Estimates for ideal, clean interfaces

## film of tetragonal TeO2 (101) on monoclinic ZnWO4 (010)
ML-predicted r2SCAN+rVV10 results
work of separation: 0.57 J/m^2